Machine-learning estimates, not calculations

estimated r²SCAN+rVV10 run on Fm-3m Rh2P(111) on P-3m1 Ni2In3(0001) finished: work of separation (WoS) = 2.22 J m-2
estimated r²SCAN+rVV10 run on Ti₅Te₄ (110)/TaN (10-10) (P-6m2) interface finished: work of separation (WoS) = 1.15 J m-2
estimated r²SCAN+rVV10 run on MnAs (10-10)/Tc (10-11) interface finished: work of separation (WoS) = 3.1 J m-2
estimated r²SCAN+rVV10 run on P4/mmm TiAl(101) on Fm-3m CaS(100) (remark: this method failed a lab check: work of separation) finished: work of separation (WoS) = 0.86 J m-2